Estimated by a model fitted to DFT

formula & method & remark & work of separation [J/m²] \\
\hline
tetragonal In (101) on a cubic LaMg (110) substrate & estimated r2SCAN+rVV10 & - & 1.76 \\
cubic ZnTe (110) on a tetragonal BaHCl (001) substrate & estimated r2SCAN+rVV10 & - & 0.18 \\
cubic Ag (100) on a hexagonal Ti (0001) substrate & estimated r2SCAN+rVV10 & - & 3.11 \\
SiC (110) [F-43m] on a tetragonal CdZnTe2 (100) [zincblende (110)] substrate & estimated r2SCAN+rVV10 & - & 1.29 \\
cubic SrMg (100) on a cubic CaF2 (110) substrate & estimated r2SCAN+rVV10 & this method failed a lab check: work of separation & 0.67 \\
P63/mmc Er(0001) on R-3m BaGeF6(11-20) & estimated r2SCAN+rVV10 & this method failed a lab check: work of separation & 2.96 \\
orthorhombic Nb2B3 (010) on a cubic Nb (110) substrate & estimated r2SCAN+rVV10 & - & 4.13 \\
tetragonal Hf2Si (211) on a rhombohedral PtCoO2 (01-12) substrate & estimated r2SCAN+rVV10 & - & 3.86 \\
Pd(111) on CoSi(001) (FeSi structure) & estimated r2SCAN+rVV10 & this method has passed no lab check, and failed one on pairs that react & 3.81 \\
tetragonal Nb5Se4 (110) on an orthorhombic KCuO2 (010) substrate & estimated r2SCAN+rVV10 & this method failed a lab check: work of separation & 0.23 \\
monoclinic LaTaO4 (001) on a monoclinic Ca3WO6 (010) substrate & estimated r2SCAN+rVV10 & - & 1.71 \\
hexagonal Re (10-11) on an orthorhombic Fe3Al2Si4 (010) substrate & estimated r2SCAN+rVV10 & - & 4.15 \\
cubic BeTe (110) on a SiO2 (100) [P4_12_12] substrate & estimated r2SCAN+rVV10 & - & 1.25 \\
BaO (110) (rock salt type)/Ni (001) interface & estimated r2SCAN+rVV10 & this method failed a lab check: a work of adhesion's change between two substrates & 1.44 \\
hexagonal Pd2Si (11-21) on a monoclinic TaSb2 (10-1) substrate & estimated r2SCAN+rVV10 & - & 1.57 \\
cubic V3Ge (110) on a rhombohedral Y2C (0001) substrate & estimated r2SCAN+rVV10 & - & 2.65 \\
cubic LuRh2 (110) on a cubic LaMg3 (110) substrate & estimated r2SCAN+rVV10 & - & 3.32 \\
Fd-3m ZrMo2(110) on Pnma CoB(001) & estimated r2SCAN+rVV10 & - & 4.81 \\
hexagonal NbN (10-11) on a tetragonal BaTiO3 (110) substrate & estimated r2SCAN+rVV10 & this method failed a lab check: work of separation & 2.25 \\
CoAl(110) on ReB2(10−10) (rhenium diboride structure) & estimated r2SCAN+rVV10 & this method has passed no lab check, and failed one on pairs that react & 4.48 \\
cubic Cu (111) on a cubic Co (110) substrate & estimated r2SCAN+rVV10 & - & 3.31 \\
hexagonal Er (0001) on a cubic PtAl (111) substrate & estimated r2SCAN+rVV10 & - & 4.07 \\
cubic SrMg (110) on a hexagonal V2GaC (10-10) substrate & estimated r2SCAN+rVV10 & - & 1.57 \\
cubic LaCd (111) on a tetragonal MgF2 (101) substrate & estimated r2SCAN+rVV10 & this method failed a lab check: work of separation & 0.85 \\